Machine-learning estimates for materials that may not exist (not first-principles results)

When glassy Ga$_{18}$Si$_{12}$Sb$_{30}$Te$_{40}$ is calculated with ML-HSE (remark: a learned potential made the glass), the predicted band gap excluding tail states is 1.4 eV.
When amorphous Sb32Te16Se52 is calculated with ML-HSE (remark: a learned potential made the glass), the predicted band gap excluding tail states is 1.5 eV.
When glassy Ge$_9$As$_{32}$Te$_{48}$Se$_{11}$ is calculated with ML-r2SCAN+D3 (remark: a learned potential made the glass), the predicted band gap excluding tail states is 1.1 eV.
We ran ML-r²SCAN on amorphous Si49Tl39Ta12 oxide (remark: a learned potential made the glass) and found that its predicted bandgap energy with band tails included is 3.3 eV.
When glassy Si$_{0.72}$Y$_{0.28}$O$_{1.544}$N$_{0.211}$ is calculated with ML-r²SCAN (remark: a learned potential made the glass), the predicted bandgap energy with band tails included is 4.0 eV.
When glassy Ge$_{12}$Si$_{11}$Se$_{77}$ is calculated with ML-r2SCAN+D3 (remark: a learned potential made the glass), the predicted band gap excluding tail states is 1.8 eV.
We ran ML-r²SCAN on glassy (SiO$_2$)$_{0.883}$(Sc$_2$O$_3$)$_{0.089}$(La$_2$O$_3$)$_{0.028}$ (remark: a learned potential made the glass) and found that its predicted bandgap energy with band tails included is 4.5 eV.
When glassy (SiO$_2$)$_{0.606}$(SrO)$_{0.33}$(Y$_2$O$_3$)$_{0.064}$ is calculated with ML-r²SCAN (remark: a learned potential made the glass), the predicted bandgap energy with band tails included is 4.5 eV.
When glassy (Al$_2$O$_3$)$_{0.342}$(MgO)$_{0.577}$(TiO$_2$)$_{0.081}$ is calculated with ML-HSE (remark: a learned potential made the glass), the predicted bandgap energy with band tails included is 4.7 eV.
When Ca0.59Sn0.34Y0.07O1.38 glass is calculated with ML-HSE (remark: a learned potential made the glass), the predicted bandgap energy with band tails included is 4.1 eV.
When glassy Si$_{0.5}$La$_{0.5}$O$_{0.912}$N$_{0.559}$ is calculated with ML-r²SCAN (remark: a learned potential made the glass), the predicted bandgap energy with band tails included is 3.1 eV.
We ran ML-r²SCAN on glassy (Al$_2$O$_3$)$_{0.438}$(Ta$_2$O$_5$)$_{0.215}$(SiO$_2$)$_{0.347}$ (remark: a learned potential made the glass) and found that its predicted bandgap energy with band tails included is 3.8 eV.